Machine-learning estimates, not calculations

| Compound | Space group | System | Functional | Remark | Result |
|---|---|---|---|---|---|
| alpha-quartz silicon(IV) oxide | - | vacancy-beryllium pair (Va_{O}–Be_{i}) | surrogate DFT-HSE06 | shallow levels aren't counted | charge-state transition level (2+/+) referenced to the VBM 4.06 eV |
| monoclinic zirconium(IV) oxide | #14 | magnesium-niobium pair (Mg_{Zr}–Nb_{Zr}) | ML-predicted DFT-HSE06 | shallow levels aren't counted | charge-state transition level (-/2-) referenced to the VBM 4.24 eV |